Provenance: each value below was estimated by a machine-learned model emulating the named method, and none was calculated or measured. Some random noise has been added.

With the surrogate r2SCAN+rVV10 functional, the relaxed interfacial work of separation for Al2O3(100) (β-gallia structure) covered first with N at an areal density of 6.1 nm^-2 and then with Ni(111) (remark: this method failed a lab check: a work of adhesion's change between two substrates) works out to 0.61 J/m².
The surrogate HSE06 prediction for the neutral binding energy (referenced to the two isolated neutral defects, positive if pairing is favoured) of an extra Co atom between lattice sites in the first coordination shell of one Ag atom in place of a host Hf atom in Hf0.5Zr0.5O2 in hafnia's polar orthorhombic form, with Hf and Zr in alternate (001) planes is about 6.1 eV.
We report the surrogate r2SCAN segregation energy (energy change on moving the dopant from inside the semiconductor to its most stable interface site) for an extra Cr atom between lattice sites sitting between the Sn film and the Ge(001) surface (remark: an idealized interface) as -2.56 eV.
For the 1NN complex of Se substituting for S with Bi substituting for S in monolayer WS2 (remark: all defects neutral), the defect-defect binding energy expected from surrogate HSE06 is 0.19 eV.
For the neutral complex binding energy for the first-neighbour pair formed by the Na_i defect and Ta substituting for Ti in anatase TiO2, the surrogate HSE06 value is 0.7 eV.
Using surrogate HSE06, we find that the binding energy of the added interstitial for silicon containing an interstitial Sc atom attached to the vacancy-centred B2V cluster (remark: all defects neutral) is 4.2 eV.
Using surrogate r2SCAN, we find that the dopant segregation energy (positive if the dopant prefers the semiconductor interior to every interface site) for a single Li interstitial at the boundary between SiGe(001) and a film of amorphous SiO1.22N0.52 (remark: an idealized interface; a learned potential made the glass) is -3.39 eV.
Result for substitutional Te on the Si site at the junction of BaSi6 and Si(001) (remark: an idealized interface), surrogate r2SCAN level, segregation energy (negative when the best interface site is more stable than a site inside the semiconductor): -2.8 eV.
The pairwise binding energy that surrogate HSE06 assigns to a single Sc interstitial as a nearest neighbour of N substituting for F in CaF2 (remark: all defects neutral) is 6.68 eV.
According to surrogate r2SCAN, the interface segregation energy for the Fe (bcc)/Ge(110) interface with interstitial S (remark: an idealized interface) equals -3.55 eV.
Based on surrogate HSE06, the defect-pair binding energy (all species neutral, positive for attraction) for the Cd-on-In substitution and the S_i defect on neighbouring sites in InGaAs2 is estimated at 0.55 eV.
